Machine-learned estimates follow: all values approximate what the named method would give, and none is a calculation or measurement. Some random noise has been added.

The table lists the surrogate hybrid DFT (HSE06) binding energy (neutral pair from neutral constituents, energy cost of separating the pair) for bromine substituting for carbon neighboring iron substituting for silicon (Br_C–Fe_Si) in zinc-blende SiC as 3.47 eV.
What does surrogate hybrid DFT (HSE06) give for the binding energy of the complex (positive if bound) for neutral pair from neutral constituents of a defect pair of scandium incorporated on the gallium sublattice and cobalt incorporated on the gallium sublattice in cubic GaAs? 0.4 eV.
The binding energy Eb for neutral defects (energy cost of separating the pair) that surrogate hybrid DFT (HSE06) assigns to the silicon-ruthenium pair (Si_Ge–Ru_i) in rutile germanium(IV) oxide is about 0.4 eV.
The short answer is that the surrogate hybrid DFT (HSE06) complex binding energy (neutral pair from neutral constituents, positive = bound) for the (Li$_\text{i}$ + Sc$_\text{Ge}$) complex in rutile germanium oxide is 3.25 eV.
Turning to interstitial hafnium neighboring bismuth replacing nitrogen (Hfᵢ–Bi_N) in beta-Si₃N₄, the surrogate hybrid DFT (HSE06) binding energy Eb for neutral defects (positive if bound) amounts to about -0.53 eV.
Surrogate hybrid DFT (HSE06) puts the association energy (neutral defects, energy released on pairing) for Br on N's site next to Ni on Ga's site in wurtzite GaN (P63mc) at 2.0 eV.
For reference, the surrogate hybrid DFT (HSE06) Eb (neutral pair from neutral constituents, positive means attraction) for Sb incorporated on the O sublattice paired with interstitial Zr in θ-aluminium oxide is 4.2 eV.
When Co on C's site next to interstitial Mn in C (Fd-3m) is treated with surrogate hybrid DFT (HSE06), the binding energy (positive if they attract) (between neutral defects) is about 4.76 eV.
Q: What is the surrogate hybrid DFT (HSE06) E_bind (isolated defects minus complex) for neutral pair from neutral constituents for a Bi atom occupying an As lattice site next to a Cl interstitial defect in cubic BAs (#216)? A: about 0.2 eV.
The surrogate hybrid DFT (HSE06) number for the binding energy (positive if they attract) (between neutral defects) of the Pt-Ca pair (Pt_i–Ca_Zn) in zinc-blende ZnSe (F-43m, No. 216) is 0.75 eV.
